Machine-learning estimates, not calculations

Within surrogate HSE06, substitutional Sn on the Si sublattice beside substitutional I on the N sublattice in β-Si3N4 is found to have a complex binding energy for total charge 0 of 2.01 eV.
Within surrogate HSE06, an extra, interstitial H atom beside a Mg atom occupying a Ga site in wurtzite GaN is found to have an energy released by the reaction Mg_Ga(-1) + H_i(+1) → Mg_Ga–H_i(0) of 1.12 eV.
A complex of the Ni interstitial and the Co_i defect at nearest-neighbour separation in h-BN was studied in surrogate HSE06, where its binding energy, neutral complex from neutral partners equals 1.77 eV.
Within ML-HSE06, a single Ba atom replacing Hf and a single Na interstitial on neighbouring sites in hafnon, HfSiO4 is found to have a binding energy, neutral complex from neutral partners of 6.1 eV.
As in interstitial configuration, q = +3 in Cu2O (space group Pn-3m) (cuprite) was studied in ML-estimated HSE06, where its energy barrier for diffusion (excluding formation) equals 0.91 eV.
A complex of Ti at a site normally held by Ga and Se substituting for As at nearest-neighbour separation in zinc-blende GaAs was studied in ML-predicted HSE06, where its pair binding energy at total charge +2 equals -0.37 eV.
The 1NN complex of substitutional Sr on the Zr site with one Ta atom in place of a host Zr atom in monoclinic ZrO2 was studied in ML-HSE06, where its binding energy of the complex formed via Sr_Zr(-2) + Ta_Zr(0) → Sr_Zr–Ta_Zr(-2) equals 0.13 eV.
Within ML-predicted r2SCAN, the +2 state of S_O with a neighbouring V_O in ZrSiO4 (zircon-type) is found to have a kinetic barrier to long-range diffusion of 2.45 eV.
The B_Hf-I_O complex in HfZrO4 (space group Pc) (an ordered alloy) was studied in surrogate HSE06, where its binding energy (positive if they attract) (B_Hf(-1) + I_O(-1) → B_Hf–I_O(-2)) equals 2.22 eV.
The Bi_C substitutional defect directly beside a single N atom replacing C in 4H-SiC was studied in estimated HSE06, where its pair binding energy at total charge +2 equals -0.14 eV.
Within ML-predicted HSE06, the 1NN complex of the P-on-Si substitution with C occupying one Si site in sinoite (Si2N2O) is found to have a binding energy (Fermi level at the valence band's top) of -0.16 eV.
Within ML-HSE06, a beryllium interstitial beside silver in place of one zinc atom in wurtzite ZnO is found to have a stabilization energy of the pair in Ag_Zn(0) + Be_i(+2) → Ag_Zn–Be_i(+2) of 0.6 eV.
Within ML-HSE06, a Si atom occupying a Ge site paired with Te replacing a Ge atom in diamond-cubic Ge (space group Fd-3m) is found to have a charge-conserving binding energy for Si_Ge(0) + Te_Ge(+2) → Si_Ge–Te_Ge(+2) of -0.08 eV.
Ag in interstitial configuration in charge state 0 in rock-salt MgO was studied in ML-estimated r2SCAN, where its migration barrier equals 0.29 eV.
Vacancy-assisted Te on O sites (with V_O), q = +2 in rutile SnO2 was studied in ML-r2SCAN, where its hopping barrier for long-range diffusion equals 2.66 eV.
Within ML-predicted r2SCAN, diffusing C interstitials in charge state 0 in Sc2O3 (bixbyite) is found to have a kinetic barrier to long-range diffusion of 2.22 eV.